ML-r2SCAN meta-GGA predicts that Co3 Fe1 Ru1 U1 (F-43m) has a mean imaginary part of the interband dielectric function from 800 to 2500 nm of 53.2.

ML-r2SCAN meta-GGA gives Zr2NPdFe2Al2 (P-4m2) a mean imaginary part of the interband dielectric function from 800 to 2500 nm of 34.6.

ML-r2SCAN meta-GGA gives Al1 Cu1 Pt1 Zr1 (F-43m) a mean imaginary part of the interband dielectric function from 800 to 2500 nm of 19.8.

ML-r2SCAN meta-GGA gives C3 Sc1 Ti2 (Pnma) a mean imaginary part of the interband dielectric function from 800 to 2500 nm of 23.4.

ML-r2SCAN+rVV10 gives K2 Sb6 Zn1 (C2/m) a mean imaginary part of the interband dielectric function from 800 to 2500 nm of 7.5.

ML-r2SCAN meta-GGA gives Au4 Cu1 Si1 (P-1) a mean imaginary part of the interband dielectric function from 800 to 2500 nm of 50.0.

ML-r2SCAN meta-GGA gives B24 Pr1 Y3 (P63mc) a mean imaginary part of the interband dielectric function from 800 to 2500 nm of 6.4.

ML-r2SCAN meta-GGA predicts that Y2Nb5Rh12 (R-3m) has a mean imaginary part of the interband dielectric function from 800 to 2500 nm of 54.3.

ML-r2SCAN meta-GGA gives Ca2Au (P3m1) a mean imaginary part of the interband dielectric function from 800 to 2500 nm of 32.9.

ML-r2SCAN meta-GGA predicts that Cu9 Ni13 (Amm2) has a mean imaginary part of the interband dielectric function from 800 to 2500 nm of 41.8.

ML-r2SCAN meta-GGA gives Eu3ScPd4 (P4/mmm) a mean imaginary part of the interband dielectric function from 800 to 2500 nm of 33.6.

ML-r2SCAN meta-GGA gives La2 N5 Ru2 (P4/mmm) a mean imaginary part of the interband dielectric function from 800 to 2500 nm of 21.1.

ML-r2SCAN meta-GGA predicts that Ga1 Mg2 Rh3 V12 (Pmm2) has a mean imaginary part of the interband dielectric function from 800 to 2500 nm of 62.4.

ML-r2SCAN meta-GGA gives Ag9 Ge1 Hg2 (P4/mmm) a mean imaginary part of the interband dielectric function from 800 to 2500 nm of 43.1.

ML-r2SCAN meta-GGA gives Co4 P3 Zr2 (P-62m) a mean imaginary part of the interband dielectric function from 800 to 2500 nm of 25.7.

ML-r2SCAN meta-GGA gives Al1 Au3 Ba2 In4 (P-4m2) a mean imaginary part of the interband dielectric function from 800 to 2500 nm of 29.4.

ML-r2SCAN meta-GGA predicts that Al1 S1 Zr4 (Cmcm) has a mean imaginary part of the interband dielectric function from 800 to 2500 nm of 37.9.

ML-r2SCAN meta-GGA gives Ga2 Mg6 Rh1 (P-62m) a mean imaginary part of the interband dielectric function from 800 to 2500 nm of 55.8.

ML-r2SCAN meta-GGA predicts that Mg2Pd4InSn3 (P-4m2) has a mean imaginary part of the interband dielectric function from 800 to 2500 nm of 34.4.

ML-r2SCAN meta-GGA predicts that Ag1 Au1 Ni1 Pd1 (F-43m) has a mean imaginary part of the interband dielectric function from 800 to 2500 nm of 37.8.

ML-r2SCAN meta-GGA predicts that Te13 Zn1 (Fm-3c) has a mean imaginary part of the interband dielectric function from 800 to 2500 nm of 67.9.

ML-r2SCAN meta-GGA gives MnSbSe (P21/c) a mean imaginary part of the interband dielectric function from 800 to 2500 nm of 22.7.

ML-r2SCAN meta-GGA gives Cu1 Ru1 Zr3 (Pmmn) a mean imaginary part of the interband dielectric function from 800 to 2500 nm of 46.0.

ML-r2SCAN meta-GGA gives Ni4 Pt1 Tm1 (C2/m) a mean imaginary part of the interband dielectric function from 800 to 2500 nm of 50.7.